Estimates, from a fitted model

Columns: ML-estimated fundamental gap [electron volts]; ML-estimated bulk modulus K [gigapascals]; ML-estimated Debye temperature θ_D [kelvin]; ML-estimated thermal conductivity [W/mK]; ML-estimated dielectric constant
PdRb, 1.58 21.3 130 18 9.4
Ce3Sb4Pt3, 0.17 97 240 1.7 27.3
Sn$_{2}$SbS$_{1.9}$O$_{0.1}$I$_{3}$, 1.60 19.6 140 0.50 33.5
Bi$_{2}$NiPbS$_{6}$, 0.70 42.2 210 0.8 53
Ba$_{0.76}$Sr$_{0.24}$MnO$_{3}$, 2.24 112 420 2.2 32.3
Ag$_{3}$Ga$_{7}$S$_{12}$, 2.88 54 280 1.4 8.8
Al$_{2}$HgMgTe$_{5}$, 1.74 33.6 180 1.0 11.9
CdErKTe$_{3}$, 1.79 22.7 150 0.8 12.7
LiZn$_{0.95}$Mg$_{0.05}$As, 1.48 57 390 4.5 14.7
MoS1.9Se0.1, 1.83 55 310 47 12.6
FeGa$_{2.34}$Al$_{0.66}$, 0.33 102 420 4.5 37.6
Fddd C2Cs4MgO6, 4.74 33.9 210 0.9 7.6
BeEr$_{2}$Se$_{4}$, 2.14 64 230 1.8 12.6
NaS$_{2}$Ta, 1.27 90 360 6.3 11.6
Cu2Sn0.92Si0.08S3, 1.19 71 290 2.0 13.0
BaCd$_{1.4}$Be$_{0.6}$P$_{2}$, 1.30 55 290 2.2 19.2
Cs$_{0.1}$Li$_{1.9}$S, 4.24 36.3 490 4.6 7.7
OPtSe, 1.02 71 240 10 15.4
orthorhombic O$_{6}$PdTa$_{2}$ (Pbca), 2.05 195 400 6.5 28.0
InSe$_{6}$Y$_{3}$, 1.80 59 230 1.1 14.8
TbSmO3, 4.99 150 400 2.0 21.7
CeRb$_{9}$Te$_{6}$, 2.23 15.4 130 0.69 7.1
Ba$_{2}$CaN$_{2}$, 1.41 46.9 220 1.4 31.2
P$_{0.25}$Ba$_{0.75}$PbSe$_{3}$, 1.35 28.4 160 0.43 23.7